Surrogate-model predictions

We ran ML-r2SCAN+rVV10 on a TaRu(101)/Ta(111) junction and found that its work of separation is 4.42 J/m².
We ran ML-r2SCAN+rVV10 on a La10Si8O3(10-10)/NiB(010) junction and found that its work of separation is 2.27 J/m².
We ran ML-r2SCAN+rVV10 on a Cu(110)/Ba5Sb4(201) junction (remark: this method failed a lab check: work of separation) and found that its work of separation is 1.67 J/m².
When an YRh2(100)/HfSi(210) junction is calculated with ML-r2SCAN+rVV10, the work of separation is 3.3 J/m².
We ran ML-r2SCAN+rVV10 on a ZrB2(11-20)/YBO3(100) junction (remark: this method failed a lab check: work of separation) and found that its work of separation is 1.84 J/m².
We ran ML-r2SCAN+rVV10 on a Pt(100)/Ir(110) junction and found that its work of separation is 4.85 J/m².
We ran ML-r2SCAN+rVV10 on a Th(110)/MoP2(111) junction and found that its work of separation is 2.9 J/m².
We ran ML-r2SCAN+rVV10 on a CoO(100)/Te(10-10) junction and found that its work of separation is 0.58 J/m².
We ran ML-r2SCAN+rVV10 on a CaCd2Sb2(01-11)/KLaTe2(01-12) junction and found that its work of separation is 1.1 J/m².
We ran ML-r2SCAN+rVV10 on an YH2(111)/FeCo(110) junction and found that its work of separation is 2.34 J/m².
We ran ML-r2SCAN+rVV10 on a ScVO4(101)/Ag2O(110) junction and found that its work of separation is 1.22 J/m².
When La(001) bonded to rock salt-type MgO(001) is calculated with ML-r2SCAN+rVV10 (remark: this method failed a lab check: a work of adhesion's change between two substrates), the work of separation is 0.47 J/m².